Machine-learning estimates, not calculations

crystal; functional; remark; ideal work of separation [J/m^2]
Pnnm Pd2B(110) on P42/mnm MoO2(100); ML-estimated r2SCAN+rVV10; -; 1.09
PrH2(111)/LuTaO4(010); ML-estimated r2SCAN+rVV10; this method failed a lab check: work of separation; 1.03
Im-3m Na(100) on C2/c Li3TaO4(001); ML-estimated r2SCAN+rVV10; this method failed a lab check: work of separation; 0.55
CoAsS(100)/TiO2(112) (I41/amd); ML-estimated r2SCAN+rVV10; -; 1.46
Mg3NF3(100)/Ba2ZnO3(001); ML-estimated r2SCAN+rVV10; -; 0.99
Bi2Ru2O7(111)/FeAl6(001); ML-estimated r2SCAN+rVV10; -; 3.7
PdCu3(100)/As2Te3(001); ML-estimated r2SCAN+rVV10; this method failed a lab check: work of separation; 1.66
R-3m As(0001) on P213 RhSi(111); ML-estimated r2SCAN+rVV10; -; 2.07
I4/mmm WSi2(001) on I41/amd Sn(101); ML-estimated r2SCAN+rVV10; -; 1.68
SbI3(0001)/Li3As(0001); ML-estimated r2SCAN+rVV10; -; 0.49
Ni3Si(111)/FeNi(100); ML-estimated r2SCAN+rVV10; -; 3.96
Sr2NBr(10-14)/LaSeF(10-10); ML-estimated r2SCAN+rVV10; -; 0.75
Mo2C(111)/Pb(100); ML-estimated r2SCAN+rVV10; -; 2.2
Ni(111) on CaSnO3(001) (orthorhombic perovskite structure); ML-estimated r2SCAN+rVV10; this method failed a lab check: a work of adhesion's change between two substrates; 2.12
Li2Se(110)/SrS2(001); ML-estimated r2SCAN+rVV10; -; 0.71
Cmc21 Si2N2O(010) on P-3m1 CaCd2Sb2(10-11); ML-estimated r2SCAN+rVV10; -; 1.5